{"compound": "amorphous Sb–Te–Se (24 at.% Sb, 6 at.% Te and 70 at.% Se)", "method": "ML-r2SCAN with HSE06's shift", "remark": "a learned potential made the glass; this method failed a lab check", "estimated Eg (Tauc) [eV]": 1.08}
{"compound": "Pt(001)/lithiophosphate-structured Li₃PO₄(010)", "method": "ML-r2SCAN+rVV10 with HSE06 band edges", "electron injection barrier [eV]": 4.92}
{"compound": "Ni5O4F2", "space_group": "Cm", "method": "ML-DFT (r2SCAN)", "r2SCAN electronic dielectric constant": 4.52}
{"compound": "(01-12) CuZnTe₂ surface", "space_group": "R3", "method": "ML-DFT (r2SCAN)", "WF [eV]": 5.31}
{"compound": "amorphous Se45Ge34Zn21 oxide", "method": "ML-DFT (r2SCAN)", "remark": "a learned potential made the glass", "static dielectric constant ε0": 8.3}
{"compound": "monolayer arsenene on Nb(110)", "method": "ML-r2SCAN+rVV10", "work of adhesion W_adh for rigid separation [J/m²]": 2.81}
{"compound": "Ir alloyed with S (T = 550 K)", "method": "ML-DFT (r2SCAN)", "Gibbs free energy of grain boundary segregation [eV]": -1.88}
{"compound": "MgHfN2", "space_group": "P3m1", "method": "ML-DFT (r2SCAN)", "Tr(κL)/3 of the isotopically pure material at 300 K (BTE, r2SCAN functional) [W/(m·K)]": 23.9}
{"compound": "LaPdCa", "space_group": "P-62m", "system": "V_{Pd} (q = 0), Pd-rich limit", "method": "ML-DFT (r2SCAN)", "E_form [eV]": 2.08}
{"compound": "SiO₂/HfO₂ (amorphous, oxide dipole layer with Li/Ta = 50/50)", "method": "ML-DFT (r2SCAN)", "remark": "a learned potential made the glass; this method failed a lab check; the HfO2 is largely crystalline", "shift in threshold voltage [V]": -0.634}
{"compound": "Zr2Cu on F-terminated diamond(001)", "method": "ML-r2SCAN with HSE06 band edges", "remark": "this method failed a lab check", "electron injection barrier [eV]": 0.54}
{"compound": "SiO₂/HfO₂ (amorphous, oxide dipole layer with Na/V = 50/50)", "method": "ML-DFT (r2SCAN)", "remark": "a learned potential made the glass; this method failed a lab check; the HfO2 is largely crystalline", "shift in threshold voltage [V]": -1.096}
{"compound": "(010) Ag₂CdSnTe₂Se₂ surface", "space_group": "Fmm2", "method": "ML-r2SCAN+rVV10", "γ_surf [J/m²]": 0.43}
{"compound": "RuTe₂(100) (Pa-3) covered by CaZrO₃(010) (Pnma)", "method": "ML-r2SCAN+rVV10", "remark": "this method failed a lab check", "interfacial work of separation [J/m²]": 0.67}
{"compound": "Mn₃Ge₂S₆", "space_group": "P-31c", "method": "ML-r2SCAN+rVV10", "incompressibility [GPa]": 53}
{"compound": "RbNbCl₆", "space_group": "C2/c", "method": "ML-r2SCAN+rVV10", "mh [m0]": 5.4}
{"compound": "Fm-3m PtSn2(110) on Pnma CaZrO3(100), fit 2", "method": "ML-r2SCAN+rVV10 with HSE06 band edges", "remark": "this method failed a lab check", "electron injection barrier [eV]": 1.78}
{"compound": "(11-20) Sr₁₂Li₃TiCd₄ surface", "space_group": "P6₃mc", "method": "ML-DFT (r2SCAN)", "E_ads(H) from r2SCAN [eV]": -0.84}
{"compound": "amorphous Ge–Te–S (16 at.% Ge, 42 at.% Te and 42 at.% S)", "method": "ML-r2SCAN with HSE06's shift", "remark": "a learned potential made the glass; this method failed a lab check", "estimated Eg (Tauc) [eV]": 0.93}
{"compound": "1L-GaSe supported on Ag(110)", "method": "ML-r2SCAN+rVV10", "work of adhesion W_adh for rigid separation [J/m²]": 0.53}
{"compound": "WC/H-terminated diamond(001)", "method": "ML-DFT (r2SCAN)", "interface energy E_int [J/m²]": 4.05}
{"compound": "Ba₂CuScO₄", "space_group": "P4/mmm", "method": "ML-DFT (r2SCAN)", "mh [m0]": 3.6}
{"compound": "(021) Pb₆S₅ surface", "space_group": "C2/m", "method": "ML-r2SCAN+rVV10", "WF [eV]": 3.51}
{"compound": "amorphous silicon hafnium zirconium oxynitride (Si₀.₃₉Hf₀.₃₅Zr₀.₂₆O₁.₈₂₅N₀.₁₁₇)", "method": "ML-r2SCAN with HSE06's shift", "remark": "a learned potential made the glass; this method failed a lab check", "estimated Eg (Tauc) [eV]": 4.85}